A fitted model's guesses for known or invented materials.

- Y3Ag4Ga2 in I-4m2: ML-r2SCAN meta-GGA reflectance (450 nm) 47.5 %
- Sr2Sc2O5 in P2_1/m, No. 11: ML-r2SCAN meta-GGA hole polaron binding 296 meV